# Output of a DFT surrogate for real and hypothetical materials (not first-principles results)

Within ML-DFT (r2SCAN), CdIn2SnN4 (Pmn21) is found to have a formation energy of 0.0 eV/atom. Within ML-r2SCAN+rVV10, paired Bi-on-In and In-on-Bi antisites in BiInS4 (P2/m) (charge: 0) is found to have an antisite pair formation energy (nearby sites) of 0.1 eV. Within an ML model of a dielectric-dependent hybrid + SOC, NaTaO3/LaGaO3 on GdScO3(001) (remark: this method failed a lab check) is found to have a CBO (LaGaO3 relative to NaTaO3) of 1.5 eV. Within ML-r2SCAN+rVV10, Hg4SeSO2 (0 0 1) (C2/m) is found to have a valence band maximum below the vacuum level of 5.8 eV. InSc2N3 (P-3m1) was studied in ML-DFT (r2SCAN) (remark: without LO-TO splitting), where its highest phonon wavenumber at q = 0 (without LO–TO splitting) equals 625 1/cm. Within ML-DFT (r2SCAN), a dilute Au solute in In (I4/mmm) is found to have a solution enthalpy referenced to the pure solute element of 0.0 eV. the interface between LaTe and diamond(100) was studied in ML-r2SCAN with HSE06 band edges (remark: this method failed a lab check), where its Schottky barrier height for electrons equals 4.2 eV. Within ML-r2SCAN+rVV10, Na2SnGeP2 (P3m1) is found to have a formation energy of -0.4 eV/atom.